Estimates, from a fitted model

Columns: ML-estimated band gap [eV]; ML-estimated thermal conductivity [W/(m K)]
TlTmTe₂ (space group R-3m) = 1.0 1.00
SnSO = 2.4 6.6
YAgTe₂O₈ = 2.9 2.36
YbMg₄NbSi₂O₁₂ = 3.9 3.49
Cd₄.₇₅Bi₁₄S₀.₂₅O₂₆ = 2.8 1.16
CdICl = 4.2 0.87
MnSbCl = 1.8 1.85
PbMgGeSe4 = 1.5 0.65
Co₀.₉₅Ni₀.₀₅O (space group Fm-3m) = 3.0 9.5
CuFeClO₂ = 1.7 5.00
NaPd₂.₁₃Pt₀.₈₇O₄ = 0.45 7.6
Rb₂Y₄O₇ = 5.3 2.41
Sb₂W₀.₉Te₀.₁O₆ = 2.4 1.95
Ba₃Cl₂O₅TmYb = 3.6 1.96
AlP₀.₉₂As₀.₀₈ = 2.4 28.2
Ag₂BeSi₀.₈Ge₀.₂S₄ = 3.3 0.65
LaGdFe₂O₆ = 2.1 3.78
FeNiSnP7 = 0.35 5.3
CaNb₂Bi₂O₉ = 3.6 1.30
CeCa₂H₇Ni = 1.4 3.09
Li₂Cd₀.₈₅Zn₀.₁₅SiSe₄ (space group Pmn2₁) = 2.8 1.66
ReH₄PO₄ = 5.0 2.22
CsGdZn₀.₉₆Mn₀.₀₄S₃ = 3.5 0.99
GaN₀.₉₂As₀.₀₈ = 2.6 38.5